tetragonal Ca5Mg7ZrSc7 (I4/mmm) / ML-r2SCAN / lowest plasmon frequency: 11.1 eV
trigonal La2Zn2PIr2Pt (P-3m1) / ML-r2SCAN / lowest plasmon frequency: 13.4 eV
tetragonal Sr2NiIr3Sn4 (P-4m2) / ML-r2SCAN / lowest plasmon frequency: 13.2 eV
trigonal Sr2SbAs2Pd4S (P312) / ML-r2SCAN / lowest plasmon frequency: 13.6 eV